Surrogate-model predictions

Q: What does surrogate r2SCAN+rVV10 give for Ca3BiN (110) (Pm-3m) grown on CuInSe2 (110) (I-42d)?
A: The work of separation is 1.12 J/m².